Crystal & Functional & Remark & Separation work [J/m^2] \\
\hline
Fm-3m LiCl(100) on I-4 InPS4(100) & ML-r2SCAN+rVV10 & this method failed a lab check & 0.12 \\
HoTe(100) [Fm-3m] grown on SrTiO3(100) [Pm-3m] & ML-r2SCAN+rVV10 & this method failed a lab check & 1.47 \\
WC(11-20) [P-6m2] grown on SrGa2Te4(110) [Cccm], fit 2 & ML-r2SCAN+rVV10 & this method failed a lab check & 1.74 \\
SrTe(100) [Fm-3m] grown on Si(110) [Fd-3m] & ML-r2SCAN+rVV10 & this method failed a lab check & 0.65 \\